Values estimated by a neural network (not calculations):

[ML-DFT-r2SCAN] melt-quenched amorphous Zn0.74Hf0.2Zr0.06O1.08N0.12 (remark: a learned potential made the glass): static dielectric constant = 16.0
[ML-DFT-r2SCAN] melt-quenched amorphous Al0.85B0.15O1.054N0.297 (remark: a learned potential made the glass): static dielectric constant = 8.3
[ML-DFT-r2SCAN] melt-quenched amorphous 63.9Nb2O5–36.1TiO2 (mol%) (remark: a learned potential made the glass): static dielectric constant = 25.9
[ML-DFT-r2SCAN] melt-quenched amorphous Si0.6Hf0.4O0.979N0.68 (remark: a learned potential made the glass): static dielectric constant = 11.4
[ML-DFT-r2SCAN] melt-quenched amorphous 88Ta2O5–12Al2O3 (mol%) (remark: a learned potential made the glass): static dielectric constant = 16.6
[ML-DFT-r2SCAN] amorphous Co61Ti22Zr17 oxide (remark: a learned potential made the glass): static dielectric constant = 19.0
[ML-DFT-r2SCAN] amorphous Si60Zr28B12 oxynitride with 60% N (remark: a learned potential made the glass): static dielectric constant = 11.5
[ML-DFT-r2SCAN] melt-quenched amorphous 40ZrO2–33TiO2–27PbO (mol%) (remark: a learned potential made the glass): static dielectric constant = 24.3
[ML-DFT-r2SCAN] a-Ge28Ag35Sn37 (remark: a learned potential made the glass): static dielectric constant = 26.8
[ML-DFT-r2SCAN] amorphous Sn10Se80S10 (remark: a learned potential made the glass): static dielectric constant = 8.8
[ML-DFT-r2SCAN] melt-quenched amorphous P17S60Te23 (remark: a learned potential made the glass): static dielectric constant = 12.4
[ML-DFT-r2SCAN] melt-quenched amorphous 43.6PbO–27.9WO3–11.7Nb2O5–16.8SiO2 (mol%) (remark: a learned potential made the glass): static dielectric constant = 16.1
[ML-DFT-r2SCAN] melt-quenched amorphous In21Y24Te55 (remark: a learned potential made the glass): static dielectric constant = 22.3
[ML-DFT-r2SCAN] melt-quenched amorphous 35.6Ta2O5–51.9TiO2–12.6Bi2O3 (mol%) (remark: a learned potential made the glass): static dielectric constant = 24.4
[ML-DFT-r2SCAN] amorphous Mg54Bi18Pb16Ti12 oxide (remark: a learned potential made the glass): static dielectric constant = 17.6
[ML-DFT-r2SCAN] melt-quenched amorphous 63Ta2O5–21.8HfO2–10.1ZnO–5Nb2O5 (mol%) (remark: a learned potential made the glass): static dielectric constant = 18.9
[ML-DFT-r2SCAN] amorphous S44Ge36Sn20 oxide (remark: a learned potential made the glass): static dielectric constant = 7.20
[ML-DFT-r2SCAN] melt-quenched amorphous Zn0.45Zr0.29Mg0.15Hf0.11O0.629N0.514 (remark: a learned potential made the glass): static dielectric constant = 20.0
[ML-DFT-r2SCAN] melt-quenched amorphous 94SiO2–6MgO (mol%) (remark: a learned potential made the glass): static dielectric constant = 4.09
[ML-DFT-r2SCAN] non-crystalline Hf34.6Ge3O36.8N25.6 (remark: a learned potential made the glass): static dielectric constant = 23.1
[ML-DFT-r2SCAN] melt-quenched amorphous Hf0.57Pb0.4B0.03O0.574N0.674 (remark: a learned potential made the glass): static dielectric constant = 25.1
[ML-DFT-r2SCAN] amorphous Ag35S25In16Se24 (remark: a learned potential made the glass): static dielectric constant = 17.6
[ML-DFT-r2SCAN] melt-quenched amorphous 70.6TiO2–17.6Lu2O3–11.8ZrO2 (mol%) (remark: a learned potential made the glass): static dielectric constant = 23.7
[ML-DFT-r2SCAN] melt-quenched amorphous 74.7ZnO–9.9Bi2O3–15.4GeO2 (mol%) (remark: a learned potential made the glass): static dielectric constant = 15.0